Estimates, from a fitted model

For each compound: ML-estimated band gap [electron-volts]; ML-estimated shear modulus [gigapascals]; ML-estimated static dielectric constant; ML-estimated bulk modulus [GPa]
Ag4In3Al2KSe10 = 1.79, 14, 10.0, 36.7
Cs2P2PtSe6 = 1.55, 7.5, 8.3, 14.7
H3ISb2Se3 = 1.69, 9, 20.1, 16.9
Ga2Cd4Te4Se3 = 1.61, 17, 10.7, 37.9
CsIn0.92Ga0.08Te2 = 1.93, 7.6, 8.9, 14.3
Ba3.75Ca0.25Ta2MoO12 = 3.28, 58, 29.2, 104
Li2WO3.8S0.2 = 3.96, 25, 7.2, 52
Ba0.18Sr2.82BiBr3O3 = 3.37, 18, 11.7, 35.6